Output of a DFT surrogate (not first-principles results).

We ran ML-r2SCAN+rVV10 on Pm-3m VRh3(100) on Pa-3 RuS2(100) (remark: this method failed a lab check) and found that its work per unit area to separate the interface into two free surfaces is 3.39 J m⁻².
We ran ML-r2SCAN+rVV10 on a hexagonal YB2(11-20)/cubic Si(110) junction (remark: this method failed a lab check) and found that its work per unit area to separate the interface into two free surfaces is 2.74 J m⁻².
We ran ML-r2SCAN+rVV10 on an orthorhombic Si2N2O(010)/InSe(0001) (P6_3/mmc) junction (remark: this method failed a lab check) and found that its work per unit area to separate the interface into two free surfaces is 0.34 J m⁻².
We ran ML-r2SCAN+rVV10 on a cubic Pt(100)/cubic AlSb(100) junction, fit 2 (remark: this method failed a lab check) and found that its work per unit area to separate the interface into two free surfaces is 4.08 J m⁻².
When Fm-3m ScN(100) on Fdd2 Tb2O3(110) is calculated with ML-r2SCAN+rVV10 (remark: this method failed a lab check), the work per unit area to separate the interface into two free surfaces is 1.24 J m⁻².
When a cubic Rh(100)/rhombohedral RbNdSe2(10-11) junction is calculated with ML-r2SCAN+rVV10 (remark: this method failed a lab check), the work per unit area to separate the interface into two free surfaces is 1.42 J m⁻².
We ran ML-r2SCAN+rVV10 on a hexagonal Tl(10-10)/hexagonal BaNiO3(10-10) junction, fit 2 (remark: this method failed a lab check) and found that its work per unit area to separate the interface into two free surfaces is 0.63 J m⁻².
When a hexagonal WS2(0001)/orthorhombic K2Se3(010) junction is calculated with ML-r2SCAN+rVV10 (remark: this method failed a lab check), the work per unit area to separate the interface into two free surfaces is 0.33 J m⁻².
When Pnma BiF3(010) on Pnma K2SO4(001) is calculated with ML-r2SCAN+rVV10 (remark: this method failed a lab check), the work per unit area to separate the interface into two free surfaces is 0.48 J m⁻².
We ran ML-r2SCAN+rVV10 on P63/mmc La(0001) on Pm-3m LiTl(110), fit 3 (remark: this method failed a lab check) and found that its work per unit area to separate the interface into two free surfaces is 1.62 J m⁻².
When an orthorhombic Bi2MoO6(100)/monoclinic NdB3O6(10-1) junction is calculated with ML-r2SCAN+rVV10 (remark: this method failed a lab check), the work per unit area to separate the interface into two free surfaces is 0.82 J m⁻².
When a tetragonal Rb2HgO2(101)/monoclinic InNbO4(110) junction is calculated with ML-r2SCAN+rVV10 (remark: this method failed a lab check), the work per unit area to separate the interface into two free surfaces is 0.76 J m⁻².
When an orthorhombic PtSi(101)/rhombohedral CuInO2(01-12) junction is calculated with ML-r2SCAN+rVV10 (remark: this method failed a lab check), the work per unit area to separate the interface into two free surfaces is 1.55 J m⁻².
We ran ML-r2SCAN+rVV10 on a cubic Ge(100)/tetragonal ZnSnP2(101) junction (remark: this method failed a lab check) and found that its work per unit area to separate the interface into two free surfaces is 1.42 J m⁻².
We ran ML-r2SCAN+rVV10 on a cubic NaCl(110)/monoclinic La2SiO5(010) junction (remark: this method failed a lab check) and found that its work per unit area to separate the interface into two free surfaces is 0.74 J m⁻².
When a monoclinic As2Te3(001)/TiO2(101) (I4_1/amd) junction is calculated with ML-r2SCAN+rVV10 (remark: this method failed a lab check), the work per unit area to separate the interface into two free surfaces is 0.28 J m⁻².
We ran ML-r2SCAN+rVV10 on P-3m1 MgBe2N2(10-11) on P4/nmm Ba2OTe(001) (remark: this method failed a lab check) and found that its work per unit area to separate the interface into two free surfaces is 0.37 J m⁻².
We ran ML-r2SCAN+rVV10 on a cubic RbF(100)/trigonal Te(10-10) junction (remark: this method failed a lab check) and found that its work per unit area to separate the interface into two free surfaces is 0.20 J m⁻².
When a hexagonal Na3Sb(10-10)/cubic InSb(110) junction is calculated with ML-r2SCAN+rVV10 (remark: this method failed a lab check), the work per unit area to separate the interface into two free surfaces is 0.52 J m⁻².
We ran ML-r2SCAN+rVV10 on R-3c Ni3C(01-12) on I-4 BAsO4(100) (remark: this method failed a lab check) and found that its work per unit area to separate the interface into two free surfaces is 1.34 J m⁻².
We ran ML-r2SCAN+rVV10 on Pm-3m AuZn(111) on Fm-3m Li2O(111) (remark: this method failed a lab check) and found that its work per unit area to separate the interface into two free surfaces is 0.94 J m⁻².
We ran ML-r2SCAN+rVV10 on a cubic TmAu(100)/cubic KCl(100) junction (remark: this method failed a lab check) and found that its work per unit area to separate the interface into two free surfaces is 0.44 J m⁻².
We ran ML-r2SCAN+rVV10 on a hexagonal BaNiO3(10-10)/hexagonal CuAlO2(11-20) junction (remark: this method failed a lab check) and found that its work per unit area to separate the interface into two free surfaces is 1.04 J m⁻².
We ran ML-r2SCAN+rVV10 on a cubic ScPd3(100)/orthorhombic Ba3P4(110) junction (remark: this method failed a lab check) and found that its work per unit area to separate the interface into two free surfaces is 1.92 J m⁻².